anti-Th3P4-type Bi3La4 by ML-r2SCAN → resistivity ρ at 300 K 204 μΩ cm
BaWO4(001) covered by RuAl(110) by ML-r2SCAN+rVV10 with HSE06 band edges → Schottky barrier height for electrons 1.97 eV
NbS2–1L MoTe2 interface by ML-r2SCAN+rVV10 with HSE06 band edges (remark: this method failed a lab check) → Schottky barrier height for electrons 1.41 eV
glassy Fe71P26Si3 by ML-r2SCAN (remark: a learned potential made the glass) → ρ 6.88 g/cc
BaGe2P2 (P42mc) by ML-HSE06 → estimated band-gap energy 1.17 eV
Ge64Se31Te5 glass by ML-r2SCAN+rVV10 (remark: a learned potential made the glass) → formation energy per atom 0.01 eV atom⁻¹
CaCuGeSi2Sr (Fmmm) by ML-r2SCAN → ω_p 1.82 eV
amorphous Co71Hf29 oxide by ML-r2SCAN+rVV10 (remark: a learned potential made the glass) → ρ 7.20 g/cc